Within ML-DFT-r2SCAN, amorphous Te53Ge32P15 oxynitride with 11% N (remark: a learned potential made the glass) is found to have a static dielectric constant of 13.5.
amorphous Sn-W-Ga-In-O (cation ratio Sn:W:Ga:In = 38:26:21:15) was studied in ML-DFT-r2SCAN (remark: a learned potential made the glass), where its static dielectric constant equals 13.1.